Machine-learning estimates, not calculations

With ML-HSE06, we obtain for an interstitial H atom neighboring In-site Y in InP (indium phosphide) a pair binding energy (Fermi energy at the conduction band edge, positive means attraction) of 0.26 eV.

Calculations on a Ga self-interstitial neighboring Ga-site Y in GaN (gallium nitride) with surrogate HSE06 yield a pair binding energy (Y_Ga (q = 0) + Ga_i (q = +1) + 2 e⁻ -> (Y_Ga-Ga_i) (q = -1), positive means attraction) of 0.54 eV.

Calculations on N on O's site next to O on Ce's site in ceria (CeO2) in Fm-3m with ML-predicted HSE06 yield a pair binding energy (N_O (q = +3) + O_Ce (q = 0) -> (N_O-O_Ce) (q = +3), positive means attraction) of 2.73 eV.

Calculations on Al-site Sn neighboring Al-site Li in AlN (aluminum nitride) with surrogate HSE06 yield a pair binding energy (Li_Al (q = 0) + Sn_Al (q = +1) -> (Li_Al-Sn_Al) (q = +1), positive means attraction) of 0.31 eV.

Calculations on vacancy-mediated Lu diffusion on the Si sublattice in Si (silicon) (charge state +1) with surrogate HSE06 yield a migration barrier of 2.36 eV.

With ML-estimated HSE06, we obtain for an interstitial F atom neighboring C-site B in 3C-silicon carbide (remark: shallow levels aren't counted) an Ec − ε(0/1−) of 0.29 eV.

With ML-HSE06, we obtain for Sn-site Na neighboring Sn-site Al in alpha-tin monoxide (remark: shallow levels aren't counted) an ε(0/2−) − Ev of 0.54 eV.

With ML-HSE06, we obtain for F on O's site next to interstitial Co in monoclinic HfO2 in P21/c a pair binding energy (F_O (q = -1) + Co_i (q = -1) -> (F_O-Co_i) (q = -2), positive means attraction) of 0.86 eV.

Calculations on C on As's site next to interstitial Co in CuAu-I ordered InGaAs2 in P-4m2 (an ordered alloy) with ML-predicted HSE06 yield a pair binding energy (C_As (q = -1) + Co_i (q = +2) -> (C_As-Co_i) (q = +1), positive means attraction) of 0.9 eV.

Calculations on Al-site Nb neighboring Al-site B in theta-alumina in C2/m, No. 12 with ML-predicted HSE06 (remark: shallow levels aren't counted) yield an ε(1+/0) − Ev of 4.25 eV.

With ML-HSE06, we obtain for an interstitial Ni atom neighboring an interstitial K atom in c-indium oxide a pair binding energy (K_i (q = +1) + Ni_i (q = 0) -> (K_i-Ni_i) (q = +1), positive means attraction) of 0.08 eV.

With surrogate HSE06, we obtain for an interstitial Ni atom neighboring an interstitial Fe atom in monoclinic gallium oxide (remark: shallow levels aren't counted) an ε(4+/3+) − Ev of 1.56 eV.

With surrogate HSE06, we obtain for an interstitial H atom neighboring La-site Ga in A-lanthanum oxide a pair binding energy (Fermi energy at mid-gap, positive means attraction) of 0.65 eV.

With ML-predicted HSE06, we obtain for Ga-site Ta neighboring Ga-site Ca in GaP (gallium phosphide) a pair binding energy (Ca_Ga (q = -1) + Ta_Ga (q = +1) -> (Ca_Ga-Ta_Ga) (q = 0), positive means attraction) of 0.47 eV.

Calculations on Se migration by the vacancy mechanism in Mo in Im-3m (bcc, on Mo's site, paired with a vacancy of Mo) with ML-estimated r²SCAN yield a migration barrier of 1.65 eV.

Calculations on migration of the Ru interstitial in ZnO (zinc oxide) (charge state +2) with estimated r²SCAN yield a migration barrier of 1.56 eV.